Estimates for ideal, clean interfaces

crystal & functional & remark & work of separation [J/m²] \\
\hline
P63mc InN(11-20) on R-3m CuCrO2(01-12) & ML-predicted r2SCAN+rVV10 & - & 1.46 \\
trigonal BaMg2As2 (0001) covered by hexagonal V2GaC (0001) & ML-predicted r2SCAN+rVV10 & this method failed a lab check: work of separation & 2.16 \\
hexagonal Nb4AlC3 (0001) covered by tetragonal MoO2 (100) & ML-predicted r2SCAN+rVV10 & - & 3.59 \\
P42/mnm TaO2(100) on Fd-3m Si(111) & ML-predicted r2SCAN+rVV10 & this method failed a lab check: work of separation & 1.53 \\
trigonal Pr2O2Se (0001) covered by cubic ScSb (100) & ML-predicted r2SCAN+rVV10 & this method failed a lab check: work of separation & 0.88 \\
cubic TbHg (110) covered by hexagonal Ti3Al (10-10) & ML-predicted r2SCAN+rVV10 & - & 2.94 \\
rhombohedral Ga3PO7 (11-20) covered by tetragonal Na4OI2 (001) & ML-predicted r2SCAN+rVV10 & - & 0.94 \\
P63/mmc Zn(0001) on Pa-3 MgTe2(100) & ML-predicted r2SCAN+rVV10 & this method failed a lab check: work of separation & 0.48 \\
P63/mmc Ta2GaC(0001) on Pm-3m ScF3(110) & ML-predicted r2SCAN+rVV10 & this method failed a lab check: work of separation & 1 \\
Fd-3m LaRh2(110) on P4/mcc TaTe4(110) & ML-predicted r2SCAN+rVV10 & - & 2.09 \\
tetragonal ZnSnSb2 (110) covered by cubic Pb (110) & ML-predicted r2SCAN+rVV10 & this method failed a lab check: work of separation & 0.77 \\
tetragonal Sn (100) covered by monoclinic MoO2 (10-1) & ML-predicted r2SCAN+rVV10 & - & 0.74 \\
cubic CaS (100) covered by tetragonal Gd2BiO2 (001) & ML-predicted r2SCAN+rVV10 & this method failed a lab check: work of separation & 0.99 \\
P213 CoSi(110) on Pnma GeS(100) & ML-predicted r2SCAN+rVV10 & this method failed a lab check: work of separation & 0.86 \\
tetragonal CuInTe2 (001) covered by cubic BaO (100) & ML-predicted r2SCAN+rVV10 & - & 0.46 \\
cubic InP (111)B covered by trigonal Ge2Sb2Te5 (0001) & ML-predicted r2SCAN+rVV10 & - & 0.41 \\